{"formula": "La3NiRh2InSn2", "sg": "Amm2", "xc": "ML-r2SCAN", "bulk modulus [GPa]": 91}
{"formula": "BaEuWO₅", "sg": "Pnma, #62", "xc": "ML-r2SCAN", "estimated band gap [eV]": 0.00}
{"formula": "monolayer arsenene on Bi(0001)", "xc": "ML-r2SCAN+rVV10 with HSE06 band edges", "remark": "this method failed a lab check", "electron barrier [eV]": 0.52}
{"formula": "Rh(111)/CaZrO₃(001) (orthorhombic perovskite structure)", "xc": "ML-r2SCAN+rVV10 with HSE06 band edges", "electron barrier [eV]": 2.27}
{"formula": "PtTe–single-layer BiOI interface", "xc": "ML-r2SCAN+rVV10", "unrelaxed work of separation [J/m²]": 0.25}
{"formula": "amorphous Hf40Nb34Ta20Cu6 oxide", "xc": "ML-r2SCAN+rVV10", "remark": "a learned potential made the glass", "density [g/cm³]": 6.99}
{"formula": "SrZr0.75Sn0.25O3/SrZrO3 on La0.5Bi0.5In0.5Y0.5O3(001)", "xc": "an ML model of a dielectric-dependent hybrid + spin-orbit coupling", "remark": "this method failed a lab check", "hole barrier from the first layer into the second [eV]": -0.04}
{"formula": "La₃CrS₆", "sg": "R3, #146", "xc": "ML-r2SCAN and HSE06", "electronic permittivity": 6.45}